Estimates, from a fitted model

ML-estimated index of refraction:
In4Ge3O12 | 1.9
CsTiInO4 | 1.8
KSb4O6Cl | 2.0
Ni2.85Fe0.15V2O8 | 2.2
K2Dy2Ge3O10 | 1.7
AgCO | 2.1
N2H8SeF6 [P-3m1] | 1.5
Cs9Mn3Fe2F21 | 1.5
Rb3Gd2Au3C6N8 | 1.9
Ba4Al4Si7O24 | 1.7
Mn0.98Fe0.01Sn0.97Sc0.04Pr1.8Eu0.2O6 | 2.1
Zn2TeAs2 | 3.4
Li17Ce2ScC2O18 | 1.8
CdPdN2 | 3.7
KSi2BS6 | 2.1
SbSe2Br2F6 | 1.8